# Surrogate-model predictions for possibly hypothetical materials

crystal; space group; system; functional; remark; result
amorphous Zr62Sr38 oxynitride with 15% N; -; -; ML-DFT-r2SCAN; a learned potential made the glass; static k value 18.8
Mg5Ga2Al; Pmmm; -; ML-revTPSS; -; predicted bandgap 0.00 eV
Ta3Rh/amorphous HfSiO4; -; -; ML-DFT-r2SCAN; a learned potential made the glass; unrelaxed work of adhesion 2.05 J/m2
PdAl2Mn3; No. 30; -; ML-DFT-r2SCAN; -; bulk modulus B0 101 GPa
CaNiBO; P4/nmm; neutral B vacancy, B-rich; ML-DFT-r2SCAN; -; ΔEf 0.98 eV
ScNa2KSi6O15; No. 74; -; ML-DFT-r2SCAN; -; electron band mass 0.53 m_0
kagome CoSn (0001)/monoclinic Ba3As14 (011) junction, fit 2; -; -; ML-r2SCAN+rVV10; this method failed a lab check; work of separation 1.75 J/m2
C6H13ClN2; Cmc21; -; ML-r2SCAN+rVV10; -; predicted bandgap 5.28 eV
GeSe; No. 62; -; ML-r2SCAN+rVV10; without LO-TO splitting; top zone-centre optical mode 240 1/cm
CoRh2Al4; P4/mmm; (111) surface; an ML model of the study of adsorption in HSE06+D4 (starting from r2SCAN's structures); -; adsorption energy of sulfur from HSE06 with the D4 dispersion correction -1.95 eV
Zn2OSe; No. 8; point defect Se_{i}, in the growth limit that most favours this defect; ML-r2SCAN+rVV10 with HSE06 band edges; further charges may be stable; defect formation energy at mid-gap 2.73 eV
Ti; No. 191; dilute solid solution of iridium; ML-DFT-r2SCAN; -; solution enthalpy referenced to the pure solute element -1.47 eV